Predictions of a model fitted to DFT for known or invented materials (not first-principles results):

1. Ra2Se2S7 [P1]: ML-r2SCAN distance to the next conduction band 0.33 eV
2. LuTlSe2 [R-3m], Lu vacancy, under the most favorable growth conditions for the defect: ML-r2SCAN+rVV10 with HSE06 band edges (remark: further charges may be stable) formation energy with Fermi level at valence band top (charge 0) 1.09 eV
3. CaP2O4 [Cm]: ML-r2SCAN shifted to the HSE06 gap onset of direct absorption at 1 per μm 5.20 eV
4. Fm-3m BaF2(110) on P63/mmc BN(0001), fit 2: ML-r2SCAN+rVV10 shortest distance across 3.07 Å